Surrogate-model predictions

{"compound": "monoclinic HfO2", "space_group": "P21/c", "system": "Ti on Hf's site next to interstitial Na", "method": "estimated HSE", "remark": "shallow levels aren't counted", "charge-state transition level (+/2+) referenced to the VBM [eV]": 0.23}